amorphous Mg–Ga–As (44 at.% Mg, 18 at.% Ga and 38 at.% As) | ML-r2SCAN+rVV10 (remark: a learned potential made the glass) | E$_{form}$: -0.40 eV atom⁻¹